Machine-learning estimates, not calculations

compound, method, remark, result
MnGa(001)/Pt2Si3(10-10), ML-r2SCAN+rVV10, -, work of interfacial separation 3.15 J/m^2
cubic TaN(100)/Ag3Sn(001), ML-r2SCAN+rVV10, -, work of interfacial separation 1.35 J/m^2
trigonal La2O3(0001)/Pr2O2Se(0001), ML-r2SCAN+rVV10, -, work of interfacial separation 2.26 J/m^2
TmIn3(111)/PdTe(0001), ML-r2SCAN+rVV10, -, work of interfacial separation 2.07 J/m^2
Y2Ge2O7(001)/PbTe(100), ML-r2SCAN+rVV10, -, work of interfacial separation 0.74 J/m^2
WC(10-10)/Ba4As2O(001), ML-r2SCAN+rVV10, this method failed a lab check: work of separation, work of interfacial separation 1.2 J/m^2
NbB(001)/Ta2Ni(110), ML-r2SCAN+rVV10, -, work of interfacial separation 5.64 J/m^2
RuAl(111)/Pt3Ge2(001), ML-r2SCAN+rVV10, -, work of interfacial separation 3.38 J/m^2
CsBr(110)/CsAuCl3(112), ML-r2SCAN+rVV10, -, work of interfacial separation 0.19 J/m^2
Tm(10-10)/Ba3GeO(010), ML-r2SCAN+rVV10, this method failed a lab check: work of separation, work of interfacial separation 1.45 J/m^2
CoAl(110)/AlF3(10-14), ML-r2SCAN+rVV10, this method failed a lab check: work of separation, work of interfacial separation 0.6 J/m^2
R-3 ZnSnF6(11-20) on Pbcm PbO(100), ML-r2SCAN+rVV10, -, work of interfacial separation 0.39 J/m^2
NbAs2(20-1)/NbGe2(10-10), ML-r2SCAN+rVV10, -, work of interfacial separation 2.29 J/m^2
Pm-3m Cu3Au(100) on Cmcm LaRh(010), ML-r2SCAN+rVV10, -, work of interfacial separation 2.4 J/m^2
Pb(001) deposited on ScPO4(100), ML-r2SCAN+rVV10, this method failed a lab check: a work of adhesion's change between two substrates, work of separation (WoS) 0.37 J/m^2
NbIr(101)/Al(111), ML-r2SCAN+rVV10, -, work of interfacial separation 4.29 J/m^2
Rh(001) on MoN(10−10) (δ-MoN structure), ML-r2SCAN+rVV10, "this method has passed no lab check, and failed one on pairs that react", work of separation (WoS) 3.79 J/m^2
Sb2Te(0001)/ZrTe(11-20), ML-r2SCAN+rVV10, -, work of interfacial separation 0.88 J/m^2
LiGa(100)/Cd(10-11), ML-r2SCAN+rVV10, -, work of interfacial separation 1.42 J/m^2
Rh2P(100)/MgCu2(100), ML-r2SCAN+rVV10, -, work of interfacial separation 3.45 J/m^2
Ni2Si(001)/ZrSiSe(001), ML-r2SCAN+rVV10, -, work of interfacial separation 1.15 J/m^2
Hf2S(0001)/Ba2ZnBi2(110), ML-r2SCAN+rVV10, this method failed a lab check: work of separation, work of interfacial separation 1.41 J/m^2
P63/mmc Mo2GaC(10-12) on I4/mmm Ba2SnO4(001), ML-r2SCAN+rVV10, this method failed a lab check: work of separation, work of interfacial separation 1.17 J/m^2
Al(001) deposited on β-silicon nitride-type Si3N4(10−10), ML-r2SCAN+rVV10, this method failed its lab check, work of separation (WoS) 2.36 J/m^2
MgPd(111)/BaAgP(0001), ML-r2SCAN+rVV10, this method failed a lab check: work of separation, work of interfacial separation 1.05 J/m^2
Fm-3m Th(100) on P4/mmm MnPt(001), ML-r2SCAN+rVV10, -, work of interfacial separation 3.56 J/m^2
Cmcm Fe3Al2Si4(001) on I-4 Zr3Te(101), ML-r2SCAN+rVV10, -, work of interfacial separation 3.47 J/m^2
TiTc(111)/TbHg(111), ML-r2SCAN+rVV10, -, work of interfacial separation 3.43 J/m^2
Fm-3m BaO(100) on P-31m SrSb2O6(10-12), ML-r2SCAN+rVV10, -, work of interfacial separation 1.15 J/m^2
PtSn(10-10)/HgCdO2(100), ML-r2SCAN+rVV10, this method failed a lab check: work of separation, work of interfacial separation 0.94 J/m^2
RbNdO2(10-14)/CaCd2As2(10-11), ML-r2SCAN+rVV10, -, work of interfacial separation 0.59 J/m^2
R-3 Mo3Te4(10-11) on Pm-3m Sr3SnO(100), ML-r2SCAN+rVV10, -, work of interfacial separation 1.72 J/m^2